Approximate values from a learned model for known or invented materials (not simulated directly)

When the (101) facet of barium sodium gallium oxide Ba6Na5GaO10 (space group I-42d) is calculated with ML-r²SCAN+rVV10, the E_surf is 0.80 J/m^2.